ML-r2SCAN+rVV10 gives the (100) surface plane of Cu2 S3 Si1 (space group Cmc21) an ionization potential of 5.27 eV.
ML-GGA-PBEsol predicts that the (102) surface plane of Co4 Ni4 Pd1 (space group I4/mmm) has a surface energy γ of 2.48 J m⁻².
ML-HSE06 on a learned potential's paths gives migration of the Se vacancy in Cs3 Cu1 S4 Se1 W1 (space group P21/m) (ion charge: 1, path: the easiest) a migration barrier of 0.98 eV.
ML-r²SCAN gives Al2O3 covered by Rh3Mo (remark: a learned potential made the glass) a work of separation with slabs frozen at the interface geometry of 1.53 J m⁻².